crystal & symmetry & system & functional & remark & result \\
\hline
In0.3125Ga0.6875As0.75Sb0.25/Al0.1875Ga0.8125Sb on Al0.1875Ga0.8125Sb(001) & - & - & ML-HSE06+SOC & this method failed a lab check & valence-band edge of In0.3125Ga0.6875As0.75Sb0.25 above that of Al0.1875Ga0.8125Sb -0.10 eV \\
B4H10N8O6Sr & P-1 & - & ML-HSE06 & - & estimated E_gap 5.69 eV \\
PbO(001) (litharge type)/La(111) interface & - & - & ML-r²SCAN+rVV10 & this method failed a lab check & work of separation (WoS) 0.78 J/m^2 \\
TiSi2(111) [Fddd]/LaInO3(110) [Pnma] & - & - & ML-r²SCAN+rVV10 & this method failed a lab check & work of interfacial separation 1.70 J/m^2 \\
AuF3 & R-3c & - & ML-r2SCAN & - & bulk modulus 28.4 GPa \\
La4Si2AsO8Cl & P21/m & - & ML-r2SCAN & - & electronic dielectric permittivity ε_el (r2SCAN meta-GGA) 4.58 \\
monoclinic CuBi2SbO6 & No. 14 & - & ML-r2SCAN & - & hole mass 5.4 m_0 \\
Hf2VNi9 & P4/mmm & - & ML-r2SCAN & - & intrinsic resistivity at 300 K 28.6 μΩ cm \\
Li(110) on S-ended Ti2SC(0001) (211 MAX structure) & - & - & ML-r²SCAN+rVV10 & this method failed a lab check & work of separation (WoS) 2.43 J/m^2 \\
trigonal magnesium indium sulfide & No. 151 & - & ML-DD-r²SCANH with spin-orbit coupling & - & estimated E_gap 2.83 eV \\
monoclinic MoNiBa2O6 & No. 12 & (10-1) face, from the bulk band edges & ML-r²SCAN+U & - & ionization potential 5.83 eV \\
55.1In2O3-30.5ZnO-7.6Ga2O3-6.8Ta2O5 glass (mol%) & - & - & ML-r²SCAN+rVV10 & a learned potential made the glass & Young's modulus of elasticity 106 GPa \\
InGaAs2 covered by a-Y0.7In0.3O1.09N0.27 & - & - & ML-r²SCAN with hybrid band edges & a learned potential made the glass; this method failed a lab check & CBO (Y0.7In0.3O1.09N0.27 relative to InGaAs2) 1.29 eV \\
TaSi2(10−11) (C40 type)/Rh(001) interface & - & - & ML-r²SCAN+rVV10 & this method failed a lab check & work of separation (WoS) 5.10 J/m^2 \\
Si0.09375Ge0.90625/Cd0.375Mg0.625S, strained to Si0.5Ge0.5 (001) & - & - & ML-HSE06+SOC & this method failed a lab check & conduction-band edge of Cd0.375Mg0.625S above that of Si0.09375Ge0.90625 -0.08 eV \\
Si15Ga14S71 glass & - & - & ML-HSE06 & a learned potential made the glass & estimated energy gap excluding band tails 2.92 eV \\
W33H56Si6N5 glass (2.228 g/cc) & - & - & ML-r²SCAN+rVV10 & a learned potential made the glass & Young's modulus of elasticity 182 GPa \\
Zn(0001) on HfC(110) (rock salt structure) & - & - & ML-r²SCAN+rVV10 & this method failed a lab check & work of separation (WoS) 3.03 J/m^2 \\
cubic Zn3Ni12Ti & No. 229 & - & ML-r²SCAN+rVV10 & - & bulk modulus 205 GPa \\
54.9SnO2-35.2ZnO-9.9Al2O3 glass (mol%) & - & - & ML-r2SCAN & a learned potential made the glass & zero-frequency dielectric constant 13.6 \\
rhombohedral Al4Ac3LaO12 & No. 166 & - & ML-r2SCAN & - & shear modulus G 123 GPa \\
monoclinic SnLuF7 & No. 4 & - & ML-r2SCAN & - & hole mass 19.6 m_0 \\
triclinic C28H36N2O4S2 & No. 2 & - & ML-HSE06 & - & estimated E_gap 3.73 eV \\
triclinic Cu6Tl6Rb3Br6Cl10F5 & No. 2 & - & ML-r²SCAN+rVV10 & - & estimated E_gap 0.45 eV \\
orthorhombic GaZnCuS3 & No. 24 & - & ML-r²SCAN+rVV10 & - & estimated E_gap 1.33 eV \\
Cs2GeO3 & P21/c & - & ML-HSE06 & - & estimated E_gap 4.91 eV \\
hexagonal MgLi4Si & No. 191 & Li–Mg antisite pair, charge: 0 & ML-r2SCAN & - & defect formation energy E_form of a closely spaced antisite pair 0.21 eV \\
amorphous Al$_{0.54}$Si$_{0.43}$Sr$_{0.03}$ON$_{0.47}$ & - & - & ML-r2SCAN & a learned potential made the glass & per-atom formation energy -2.37 eV per atom \\
cubic GaNiNb & No. 216 & - & ML-r2SCAN & - & formation energy -0.42 eV per atom \\
hexagonal niobium nitride & No. 187 & N–Nb antisite pair, charge: 0 & ML-r2SCAN & - & defect formation energy E_form of a closely spaced antisite pair 15.22 eV \\
orthorhombic Bi2NdTe4Cl & No. 37 & - & ML-r2SCAN & - & electron effective mass m* 0.263 m_0 \\
BaZnMg5Bi2SiO6 & Amm2 & - & ML-r2SCAN & - & bulk modulus 67 GPa \\